1. BaF2 in P4_2/ncm: ML-r2SCAN optical permittivity ε_opt 2.32
2. amorphous Ga2O3 on InAs: ML-r2SCAN with hybrid band edges (remark: a learned potential made the glass; this method failed a lab check) ΔEc (Ga2O3 minus InAs) 1.23 eV
3. AgZn/AlGaSb2(001) Schottky junction: ML-r2SCAN with HSE06 band edges (remark: this method failed a lab check) Ec − EF at the interface 0.53 eV
4. MgGa2O4(001) in Pnma: ML-r2SCAN IP 6.86 eV
5. Al0.6875Ga0.3125As0.9375Sb0.0625/Hg0.3125Zn0.6875S0.9375Se0.0625 interface, (110) orientation, at the in-plane lattice constant of Hg0.3125Zn0.6875S0.9375Se0.0625: ML-HSE06 + SOC (remark: this method failed a lab check) valence band offset of Al0.6875Ga0.3125As0.9375Sb0.0625 with respect to Hg0.3125Zn0.6875S0.9375Se0.0625 1.10 eV
6. Sc4TlN4 in I4/mmm: ML-PBEsol shear modulus μ 83 GPa
7. amorphous In39Si30Ga25Hf6 oxide: ML-r2SCAN+rVV10 (remark: a learned potential made the glass) formation energy E_f -2.34 eV per atom
8. ZrIr2 on Si(110): ML-r2SCAN interface energy E_int -0.10 J/m²